Compound  Symmetry  Functional  Result
Hf6Ge  Pbcm  ML-r²SCAN  vibrational free energy F_vib at T = 50 K 21.0 meV/atom
Ni3S2(10-11)/NiSi2(110) stack  -  ML-r²SCAN+rVV10  contact potential difference Φ(Ni3S2) − Φ(NiSi2) -0.01 eV